Surrogate-model predictions

Within ML-predicted HSE06, Lu occupying one Hf site and one Co atom in an interstitial position on neighbouring sites in HfO2 (Pca21) (remark: shallow levels aren't counted) is found to have a ε(-3/-4) above the valence band maximum of 5.97 eV. Within ML-estimated HSE06, the 1NN complex of the Ge_Si substitutional defect with substitutional Lu on the C site in 4H-SiC (P63mc) (remark: shallow levels aren't counted) is found to have a 0/-1 ionization level above the VBM of 2.15 eV.